Sr2Ga2As (C2/c)
functional: ML-r2SCAN+rVV10
reflectivity for light of wavelength 450 nm: 41 %

BaY4Au4 (Immm)
functional: ML-r²SCAN
reflectivity for light of wavelength 450 nm: 44 %

Y4NiZn3 (P4/mmm)
functional: ML-r²SCAN
reflectivity for light of wavelength 450 nm: 45 %

orthorhombic Ac<sub>2</sub>In<sub>3</sub>Ge<sub>3</sub> (Pmmm, orthorhombic)
functional: ML-r²SCAN
reflectivity for light of wavelength 450 nm: 67 %

Pd8AgSi2 (Immm)
functional: ML-r²SCAN
reflectivity for light of wavelength 450 nm: 55 %

tetragonal ordered ScAl<sub>0.5</sub>In<sub>0.5</sub>Zn<sub>2</sub>Cu<sub>4</sub> (P4/mmm, tetragonal)
functional: ML-r²SCAN
reflectivity for light of wavelength 450 nm: 50 %

FeB-type YbCu
functional: ML-r²SCAN
reflectivity for light of wavelength 450 nm: 61 %

trigonal Hf<sub>2</sub>ZnGe<sub>3</sub> (P3m1, trigonal)
functional: ML-r²SCAN
reflectivity for light of wavelength 450 nm: 50 %

orthorhombic Na<sub>3</sub>CaCd<sub>11</sub>In<sub>2</sub>Fe (Immm, orthorhombic)
functional: ML-r2SCAN+rVV10
reflectivity for light of wavelength 450 nm: 70 %

hexagonal BaAl<sub>3</sub> (P6<sub>3</sub>/mmc, hexagonal)
functional: ML-r²SCAN
reflectivity for light of wavelength 450 nm: 55 %

tetragonal Pd<sub>8</sub>Ga<sub>2</sub>P (P4/mmm, tetragonal)
functional: ML-r²SCAN
reflectivity for light of wavelength 450 nm: 61 %

orthorhombic V<sub>2</sub>Ir<sub>3</sub>Pt (Cmmm, orthorhombic)
functional: ML-r²SCAN
reflectivity for light of wavelength 450 nm: 67 %

hexagonal Y<sub>2</sub>NiSi<sub>3</sub> (P6/mmm, hexagonal)
functional: ML-r²SCAN
reflectivity for light of wavelength 450 nm: 43 %

orthorhombic Cu<sub>2</sub>AgAu (Amm2, orthorhombic)
functional: ML-r²SCAN
reflectivity for light of wavelength 450 nm: 56 %

monoclinic Sr<sub>3</sub>Mg<sub>2</sub>Ni<sub>4</sub> (C2/m, monoclinic)
functional: ML-r²SCAN
reflectivity for light of wavelength 450 nm: 53 %

monoclinic La<sub>6</sub>B<sub>5</sub>F (C2/m, monoclinic)
functional: ML-r2SCAN+rVV10
reflectivity for light of wavelength 450 nm: 46 %